Estimated by a model fitted to DFT

cubic CaSe (100)/tetragonal BaHI (001) by ML-r2SCAN+rVV10 => work per unit area to separate the interface into two free surfaces 0.19 J/m^2
cubic LaNi2 (100)/hexagonal CdSe (11-20) by ML-r2SCAN+rVV10 (remark: this method failed a lab check: work of separation) => work per unit area to separate the interface into two free surfaces 2.11 J/m^2
rhombohedral Bi3Se4 (0001)/trigonal MgBe2N2 (0001) by ML-r2SCAN+rVV10 (remark: this method failed a lab check: work of separation) => work per unit area to separate the interface into two free surfaces 0.29 J/m^2
tetragonal Hf5Te4 (110)/tetragonal Ir3Si (001) by ML-r2SCAN+rVV10 => work per unit area to separate the interface into two free surfaces 2.91 J/m^2
Ti-terminated Ti2SnC (0001)–La (001) interface by ML-r2SCAN+rVV10 (remark: this method has passed no lab check, and failed one on pairs that react) => reversible work per unit area to separate the interface into two free surfaces 2.51 J/m^2
A15 Nb3Au (100)/tetragonal Pd4Se (001) by ML-r2SCAN+rVV10 => work per unit area to separate the interface into two free surfaces 4.92 J/m^2
orthorhombic SrSnO3 (001)/orthorhombic perovskite YScO3 (001) by ML-r2SCAN+rVV10 => work per unit area to separate the interface into two free surfaces 3.31 J/m^2
hexagonal MgTe (10-10)/cubic MgS (100) by ML-r2SCAN+rVV10 => work per unit area to separate the interface into two free surfaces 0.39 J/m^2
body-centered cubic Li (110)/rhombohedral MoB2 (10-11) by ML-r2SCAN+rVV10 => work per unit area to separate the interface into two free surfaces 3.21 J/m^2
Cmcm Hf3AlN(001) on R-3m La2GeI2(0001) by ML-r2SCAN+rVV10 (remark: this method failed a lab check: work of separation) => work per unit area to separate the interface into two free surfaces 0.68 J/m^2
tetragonal PdHg (110)/L12 VRh3 (110) by ML-r2SCAN+rVV10 => work per unit area to separate the interface into two free surfaces 2.98 J/m^2
cubic GaN (110)/cubic RuSi (100) by ML-r2SCAN+rVV10 => work per unit area to separate the interface into two free surfaces 2.03 J/m^2